Surrogate-model predictions for known or invented materials (not first-principles results)

compound & functional & remark & mass per unit volume [g/cm³] \\
\hline
amorphous S24Te76 & ML-r2SCAN+rVV10 & a learned potential made the glass & 5.14 \\
amorphous Si₃₁.₃Y₇.₃O₃₆.₈N₂₄.₅ & ML-r2SCAN+rVV10 & a learned potential made the glass & 3.25 \\
amorphous Ge21Sb60Se19 & ML-r2SCAN+rVV10 & a learned potential made the glass & 5.72 \\
amorphous Sn₁₃.₄Ga₁₂.₇Al₁₁.₂O₆₂.₇ & ML-r2SCAN+rVV10 & a learned potential made the glass & 5.35 \\
amorphous Hf₂₁.₁Ta₈.₆Zr₂.₂O₆₈.₁ & ML-r2SCAN+rVV10 & a learned potential made the glass & 8.81 \\
amorphous Al₂₈.₂Ta₈.₄O₆₃.₄ & ML-r2SCAN+rVV10 & a learned potential made the glass & 4.79 \\
amorphous antimony-tellurium-selenium (52 at.% Sb, 11 at.% Te and 37 at.% Se) & ML-r2SCAN+rVV10 & a learned potential made the glass & 5.60 \\
amorphous Si₁₈.₅B₁₀.₉Zr₇.₆Ca₃.₂O₃₅.₉N₂₃.₉ & ML-r2SCAN+rVV10 & a learned potential made the glass & 3.14 \\
amorphous Ti49Y28Pd23 oxide & ML-r2SCAN+rVV10 & a learned potential made the glass & 4.92 \\
amorphous Y79Ta18Al3 oxide & ML-r2SCAN+rVV10 & a learned potential made the glass & 5.85 \\
amorphous Si34Mg25Se39Te2 & ML-r2SCAN+rVV10 & a learned potential made the glass & 3.30 \\
amorphous Si₂₁K₁₁.₃B₈.₁O₅₉.₇ & ML-r2SCAN+rVV10 & a learned potential made the glass & 2.17 \\